{"formula": "K₂MgH₂F₂", "sg": "No. 115", "xc": "ML-r²SCAN", "shear modulus of elasticity [GPa]": 21.7}
{"formula": "Y₃Au₂/GaN(0001) Schottky junction", "xc": "ML-r²SCAN with HSE06 band edges", "remark": "this method failed a lab check", "barrier height Φ_Bn [eV]": 0.86}